Estimates, from a fitted model

Columns: ML-estimated band gap [electron volts]; ML-estimated Debye temperature [K]
Yb1.96Fe0.04Te3 | 0.74 165
Ag2In2Ti0.25Ge0.75Te6 | 0.74 153
CsNbSO6 [No. 227] | 3.7 304
Na3MoIO4 [No. 129] | 4.1 251
RbS0.03Te0.97 | 1.4 138
Sr0.6Cd0.4Br2 | 4.6 160
Li2Al2SiS6 | 4.4 375
Hf0.1Ti0.9Se2 | 0.08 228
CsB3S5 | 3.5 233
NaTiNbO5 | 3.3 490
KPr2Ag3Te5 | 1.2 170
Tl4CdSb4S [No. 160] | 0.26 133
Sr0.97Ca0.03B2H8 | 6.7 375
Tl4GeSe4 | 1.4 113
ScAgS2 | 2.1 264
Fe3NdO12Pb4 | 1.6 337
Ir6In32Te21 | 0.47 176
Ba3SnSb2S8 | 1.7 223
C16H22Br6F2O2Sn | 2.8 191
MgGeCu2Te4 | 1.0 218
MnGa1.84Al0.16S4 | 3.5 312
cobalt thiogallate | 1.9 286
In4Pb3H4Br4O4 | 2.5 157
EuBe2Sb2 | 0.59 269